Output of a DFT surrogate for known or invented materials (not calculations).

ML-r2SCAN meta-GGA run on CeBaS₃ in Pnma, temperature: 300 finished: lattice contribution to the thermal conductivity at room temperature (directional average, single isotope per element, r2SCAN + BTE) = 1.4 W m-1 K-1
ML-r2SCAN meta-GGA run on Rb₂Cd₂SiSn₂S₉ in Pnma finished: lattice contribution to the thermal conductivity at room temperature (directional average, single isotope per element, r2SCAN + BTE) = 0.5 W m-1 K-1
ML-r2SCAN+rVV10 run on SrZnSe2 in R-3m, at 300 K finished: κ_L (isotopically pure) = 2.0 W m-1 K-1
ML-r2SCAN meta-GGA run on La₃B₃H₆N₈ in Pcca, T/K = 300 finished: κ_L (isotopically pure) = 2.3 W m-1 K-1